Approximate values from a learned model for possibly hypothetical materials

We ran ML-r2SCAN with HSE06 band edges on a film of MgLa on H-terminated diamond(001) (remark: this method failed a lab check) and found that its electron Schottky barrier is 4.06 eV.
When Cu2CaGeS2Se2 in Fmm2 is calculated with ML-DFT (r2SCAN), the formation energy is -0.83 eV per atom.
When a film of CoAl on O-terminated diamond(110) is calculated with ML-DFT (r2SCAN), the interfacial energy is -1.73 J/m².
When the (Al_Sr + Sr_Al) defect complex in Sr<sub>2</sub>Al<sub>9</sub> in P2<sub>1</sub>/c (charge: 0) is calculated with ML-DFT (r2SCAN), the antisite pair formation energy (nearby sites) is 2.27 eV.